formula; method; remark; W_sep [J/m2]
Fm-3m NaI(110) on P63/mmc AlTi4N3(0001); ML-r2SCAN+rVV10; this method failed a lab check; 1.22
SrMg2Bi2(0001) grown on InSe(0001) [P6_3/mmc]; ML-r2SCAN+rVV10; this method failed a lab check; 0.32
Fd-3m PrPt2(111) on P63/m Si3N4(10-10); ML-r2SCAN+rVV10; this method failed a lab check; 3.17
BaO(100) grown on CuBSe2(110); ML-r2SCAN+rVV10; this method failed a lab check; 0.34
Zr3O(0001) grown on Zr3Al3C5(0001); ML-r2SCAN+rVV10; this method failed a lab check; 3.40
MgF2(110) grown on WB2(0001); ML-r2SCAN+rVV10; this method failed a lab check; 0.96
Ni2Si(001) grown on Rb2S3(110); ML-r2SCAN+rVV10; this method failed a lab check; 1.23
ZnSiAs2(101) grown on NiF2(110), lattice match 2; ML-r2SCAN+rVV10; this method failed a lab check; 0.63